Surrogate-model predictions

Task: estimate the ML-r2SCAN+rVV10 result for SrPd2(100) [Fd-3m] on a BaO2(001) [I4/mmm] substrate (remark: this method failed a lab check: work of separation).
Answer: W_sep 2 J/m^2

Q: What does ML-r2SCAN+rVV10 give for PtSi(100) [Pnma] on a ThN(110) [Fm-3m] substrate?
A: The W_sep is 3 J/m^2.

Task: estimate the ML-r2SCAN+rVV10 result for K3AuO(110) [Pm-3m] on a MgTe(11-20) [P63mc] substrate.
Answer: W_sep 0.2 J/m^2

Q: What does ML-r2SCAN+rVV10 give for HfB12(100) [Fm-3m] on a Cu(111) [Fm-3m] substrate?
A: The W_sep is 3.4 J/m^2.

Q: What does ML-r2SCAN+rVV10 give for Cu(100) [Fm-3m] on a MgPd(111) [Pm-3m] substrate?
A: The W_sep is 2.8 J/m^2.

Task: estimate the ML-r2SCAN+rVV10 result for NaErS2(10-14) [R-3m] on an AlInN2(010) [Pmc21] [wurtzite (10-10)] substrate.
Answer: W_sep 1 J/m^2

Task: estimate the ML-r2SCAN+rVV10 result for Fm-3m NbC(100) on Pm-3n Nb3Au(100).
Answer: W_sep 3.2 J/m^2

Q: What does ML-r2SCAN+rVV10 give for Ni3Sn4(001) [C2/m] on a PdTe(0001) [P63/mmc] substrate?
A: The W_sep is 2.1 J/m^2.

Task: estimate the ML-r2SCAN+rVV10 result for YAg(110) [Pm-3m] on a TaAs(103) [I41md] substrate.
Answer: W_sep 2.5 J/m^2

Task: estimate the ML-r2SCAN+rVV10 result for TiB2(10-11) [P6/mmm] on an YAg(111) [Pm-3m] substrate.
Answer: W_sep 2.6 J/m^2

Task: estimate the ML-r2SCAN+rVV10 result for MnSb(10-10) [P63/mmc] on a NbRh3(100) [Pm-3m] substrate.
Answer: W_sep 3.1 J/m^2

Q: What does ML-r2SCAN+rVV10 give for Ta2C(0001) [P-3m1] on a Rb2HgO2(101) [I4/mmm] substrate (remark: this method failed a lab check: work of separation)?
A: The W_sep is 0.3 J/m^2.

Q: What does ML-r2SCAN+rVV10 give for AlTi4N3(0001) [P63/mmc] on a HoTl(111) [Pm-3m] substrate?
A: The W_sep is 3 J/m^2.

Q: What does ML-r2SCAN+rVV10 give for R-3c AlF3(0001) on R-3m RbHoSe2(10-14)?
A: The W_sep is 0.6 J/m^2.

Task: estimate the ML-r2SCAN+rVV10 result for CaNb2O6(010) [Pbcn] on a K3OI(110) [Pm-3m] substrate.
Answer: W_sep 0.5 J/m^2

Task: estimate the ML-r2SCAN+rVV10 result for MoN(10-10) [P63mc] on a GdScO3(100) [Pnma] substrate (remark: this method failed a lab check: work of separation).
Answer: W_sep 2 J/m^2

Q: What does ML-r2SCAN+rVV10 give for Im-3m Cs(110) on P2/c GdTaO4(010) (remark: this method failed a lab check: work of separation)?
A: The W_sep is 0.8 J/m^2.

Task: estimate the ML-r2SCAN+rVV10 result for P-6m2 TaN(10-10) on P-4m2 InGaP2(100) [zincblende (110)] (remark: this method failed a lab check: work of separation).
Answer: W_sep 0.6 J/m^2

Q: What does ML-r2SCAN+rVV10 give for I-4 Ni3P(110) on R32 Ni3S2(21-31)?
A: The W_sep is 1.5 J/m^2.

Q: What does ML-r2SCAN+rVV10 give for Fe3Al2Si4(021) [Cmcm] on a Si(110) [Fd-3m] substrate (remark: this method failed a lab check: work of separation)?
A: The W_sep is 2.7 J/m^2.

Task: estimate the ML-r2SCAN+rVV10 result for LiGa(111) [Fd-3m] on a Ta2AlC(0001) [P63/mmc] substrate.
Answer: W_sep 2.7 J/m^2

Q: What does ML-r2SCAN+rVV10 give for Pmn21 Cu2ZnSiS4(010) on R-3m Bi2Te2S(0001)?
A: The W_sep is 0.3 J/m^2.

Task: estimate the ML-r2SCAN+rVV10 result for P4/nbm BaAl2Te4(100) on Fddd BaAu2P4(001).
Answer: W_sep 0.6 J/m^2

Task: estimate the ML-r2SCAN+rVV10 result for P63/mmc CuS(0001) on I4/mmm OsAl2(001) (remark: this method failed a lab check: work of separation).
Answer: W_sep 2.5 J/m^2